Output of a DFT surrogate for real and hypothetical materials (not first-principles results)

compound & symmetry & case & method & remark & (0/+1) charge transition level above the VBM [eV] \\
\hline
orthorhombic CdSiAsP & I212121 & Pt-for-Cd substitution & ML-r²SCAN with HSE06 band edges & further charges may be stable & 0.29 \\
trigonal ordered Mg0.5Zn0.5Se0.5S0.5 & P3m1 & Li-for-Mg substitution & ML-r²SCAN with HSE06 band edges & further charges may be stable & 0.24 \\
α-strontium aluminate & - & Eu-for-Sr substitution & ML-r²SCAN with HSE06 band edges & further charges may be stable & 2.72 \\
monoclinic ordered Mg0.8Zn0.2O & C2/m & Al-for-Mg substitution & ML-DD-RSH-CAM & further charges may be stable & 7.29 \\
hexagonal gallium iodate (Ga(IO3)3) & P63 & H interstitial & ML-r²SCAN with HSE06 band edges & further charges may be stable & 3.16 \\
tetragonal Pb2SiTiO6 & P4mm & O monovacancy & ML-HSE06 & further charges may be stable & 2.99 \\
hexagonal RuMg2LiH7 & P63/mmc & S-for-H substitution & ML-HSE06 & further charges may be stable & 3.22 \\
tri-alpha-PbO2-type zinc tantalate & - & Mn-for-Zn substitution & ML-r²SCAN with HSE06 band edges & further charges may be stable & 2.47 \\
orthorhombic Si2CN4 & Aea2 & N monovacancy & ML-DD-RSH-CAM & further charges may be stable & 3.97 \\
tetragonal PtSr3O5 & P4/ncc & O monovacancy & ML-DD-RSH-CAM & further charges may be stable & 2.00 \\
monoclinic Ga2CaMg2As4 & C2/m & As monovacancy & ML-HSE06 & further charges may be stable & 0.64 \\
triclinic Ni2Bi2S5 & P-1 & Pm-for-Bi substitution & ML-r²SCAN with HSE06 band edges & further charges may be stable; 4f levels left out & 0.29 \\